Approximate values from a learned model (not first-principles results):

When Cs2RbMg2H7 [I4/mmm] is calculated with ML-r2SCAN+rVV10, the mean electron mass is 0.57 m_e.
We ran ML-r²SCAN on Zr6Ta2Al3Zn6N11 [P3m1] and found that its bulk modulus is 187 GPa.